Estimated by a model fitted to DFT

When the Cu_Hf-Si_O pair in monoclinic HfO2 is calculated with ML-HSE06, the binding energy of the complex formed via Cu_Hf(-2) + Si_O(+1) → Cu_Hf–Si_O(-1) is 3.73 eV.

When the Hf-on-Ca substitution in the first coordination shell of substitutional N on the F site in fluorite CaF2 is calculated with estimated HSE06, the binding energy (positive if they attract) (Hf_Ca(+2) + N_F(-2) → Hf_Ca–N_F(0)) is 3.49 eV.

When the nearest-neighbour pair of the Cd_B substitutional defect and Li substituting for B in h-BN [P63/mmc] is calculated with ML-estimated HSE06, the charge-conserving binding energy for Cd_B(0) + Li_B(+1) → Cd_B–Li_B(+1) is 2.05 eV.

When a nearest-neighbor pair of the O vacancy and Mg on the Ce site in ceria (CeO2) is calculated with ML-predicted HSE06, the binding energy (positive if they attract) (between neutral defects) is 4.78 eV.

We ran estimated HSE06 on F at an interstitial site with Na at an interstitial site as its nearest neighbour in 4H-SiC (remark: shallow levels aren't counted) and found that its energy of the +2/0 transition above the valence band top is 0.57 eV.

We ran ML-predicted HSE06 on the In_Ga-Nb_Ga complex in β-Ga2O3 and found that its binding energy when E_F lies at the host's own trapped hole's level is 0.05 eV.

We ran surrogate HSE06 on the B_Si-O_i complex in α-quartz SiO2 [P3221] and found that its binding energy of the 0 complex is 1.99 eV.

When a complex of In occupying one La site and Nb at a site normally held by La at nearest-neighbour separation in hexagonal La2O3 is calculated with estimated HSE06, the binding energy (positive if they attract) (between neutral defects) is 0.23 eV.

When the Mg_Zr-V_Zr pair in Hf0.5Zr0.5O2 in hafnia's polar orthorhombic form, with Hf and Zr in alternate (001) planes is calculated with estimated HSE06, the equilibrium binding energy at mid-gap is -0.88 eV.

We ran estimated HSE06 on Cu in place of one Be atom next to a F interstitial in wurtzite BeO [P63mc] and found that its stabilization energy of the pair in Cu_Be(-1) + F_i(-3) → Cu_Be–F_i(-4) is -0.19 eV.

We ran estimated HSE06 on Ca in place of one In atom paired with Si at an In site in crystalline InGaZnO4, with Ga and Zn ordered in rows (remark: shallow levels aren't counted) and found that its transition level above valence band (+1/0) is 0.38 eV.

When one K atom in an interstitial position next to an extra C atom between lattice sites in wurtzite ZnO is calculated with ML-estimated HSE06 (remark: shallow levels aren't counted), the transition level above valence band (+3/+2) is 0.55 eV.

We ran estimated HSE06 on the nearest-neighbour pair of substitutional Ba on the Ti site and P substituting for O in tetragonal SrTiO3 (remark: shallow levels aren't counted) and found that its -1/-3 level, VBM-referenced is 2.48 eV.

When the La-on-Ga substitution and the Te-on-As substitution on neighbouring sites in CuAu-I ordered InGaAs2 (an ordered alloy) is calculated with ML-HSE06, the pair binding energy for a Fermi level at mid-gap is 0.03 eV.

When C on Si's site next to Sc on Si's site in beta-Si3N4 is calculated with estimated HSE06, the energy lowering upon pairing, C_Si(0) + Sc_Si(-1) → C_Si–Sc_Si(-1) is 0.57 eV.

When the nearest-neighbour pair of Li occupying one Ga site and Br on the N sublattice in wurtzite GaN is calculated with surrogate HSE06, the binding energy evaluated at the valence band's top is 1.66 eV.

When As on N's site next to Sr on Al's site in wurtzite AlN [P63mc] is calculated with ML-predicted HSE06 (remark: shallow levels aren't counted), the transition level for 0/-1 relative to the VBM is 2.33 eV.

We ran ML-estimated HSE06 on the nearest-neighbour configuration of the C interstitial and Al substituting for Y in cubic Y2O3 [Ia-3] (remark: shallow levels aren't counted) and found that its -1/-2 charge-state transition energy above the VBM is 4 eV.

When interstitial Fe in the +3 charge state in Ge (diamond-cubic) is calculated with ML-predicted r2SCAN, the hopping barrier for long-range diffusion is 0.66 eV.

When F on O's site next to P on In's site in cubic In2O3 is calculated with ML-estimated HSE06 (remark: shallow levels aren't counted), the +3/+1 thermodynamic level (from VBM) is 2.2 eV.

We ran ML-estimated HSE06 on a single Si atom replacing Sc paired with the Li interstitial at nearest-neighbour distance in cubic Sc2O3 (remark: shallow levels aren't counted) and found that its thermodynamic charge transition level (0/-2) from the valence band is 5.54 eV.

When Si_O with a neighbouring V_O [0] in LiTaO3 [R3c] (rhombohedral) is calculated with ML-r2SCAN, the hopping barrier for long-range diffusion is 2.83 eV.

We ran ML-HSE06 on P on C's site next to interstitial H in diamond and found that its binding energy evaluated at the conduction band's bottom is 1 eV.

When the nearest-neighbour pair of F at an interstitial site and interstitial Li in diamond cubic Si [Fd-3m] is calculated with estimated HSE06, the binding energy with the Fermi level at the valence band's top is -0.14 eV.

When an Al vacancy beside Be substituting for Al in α-Al2O3 is calculated with ML-predicted HSE06 (remark: shallow levels aren't counted), the ε(-1/-2) − E_V is 1.85 eV.

When the nearest-neighbour configuration of the Ag-on-Si substitution and Ta substituting for Si in SiGe, ordered as zinc blende (the real alloy is random) is calculated with estimated HSE06, the binding energy (Fermi level at the conduction band's bottom) is 0.48 eV.

We ran ML-estimated r2SCAN on mobile interstitial Ti in the +2 charge state in ZnS [F-43m] (zinc-blende) and found that its diffusion barrier is 1.24 eV.

We ran ML-predicted r2SCAN on Zr migration by the interstitial mechanism in ZnTe [F-43m] (zinc-blende, charge 0) and found that its hopping barrier for long-range diffusion is 1.36 eV.

We ran ML-estimated HSE06 on the nearest-neighbour configuration of a single Re atom replacing Mg and Sc substituting for Mg in rock-salt MgO (remark: shallow levels aren't counted) and found that its +2/+1 thermodynamic level (from VBM) is 4.36 eV.

We ran ML-DFT-HSE06 on interstitial vanadium neighboring a Ga vacancy in ZB GaAs (remark: shallow levels aren't counted) and found that its transition level above valence band (+1/0) is 0.15 eV.

We ran ML-HSE06 on an extra N atom between lattice sites with a vacancy on the Zr sublattice as its nearest neighbour in monoclinic ZrO2 [P21/c] and found that its binding energy at E_F = the host's own trapped hole's level is 3.14 eV.

When vanadium migration by the interstitial mechanism in AlAs [F-43m] (zinc-blende, charge 0) is calculated with ML-estimated DFT (r2SCAN), the migration barrier is 1.48 eV.